Surrogate-model predictions

quartz (silica) (space group #154), Zr_Si–As_O; ML-HSE06 hybrid DFT (remark: shallow levels aren't counted); charge-state transition level (0/−1) under the CBM: 3.77 eV